Estimated by a model fitted to DFT

Fe migration by the interstitial mechanism in Ga2O3 (C2/m) (β-phase, charge 0) was studied in surrogate HSE, where its migration barrier equals 0.14 eV.
Within estimated r²SCAN, N hopping between interstitial positions in wurtzite zinc monoxide (P6_3mc, hexagonal) (charge state +3) is found to have a migration barrier of 1.19 eV.
Within ML-estimated HSE, the H-Sr pair (H_i–Sr_Mg) in rock-salt magnesium monoxide is found to have a binding energy (positive if they attract) (Sr_Mg(0) + H_i(-1) → Sr_Mg–H_i(-1)) of 0.33 eV.
The Cl-Zn pair (Cl_i–Zn_Al) in rhombohedral lanthanum aluminum oxide was studied in surrogate HSE, where its binding energy (positive if they attract) (Zn_Al(-1) + Cl_i(0) → Zn_Al–Cl_i(-1)) equals 0.39 eV.